Machine-learning estimates, not calculations

We ran estimated r²SCAN+rVV10 on tetragonal NbP(101) on top of tetragonal Sn(110) and found that its work of separation is 1.95 J/m².

We ran estimated r²SCAN+rVV10 on C2/m Hf2Te(001) on Fm-3m Ag(100) and found that its work of separation is 1.42 J/m².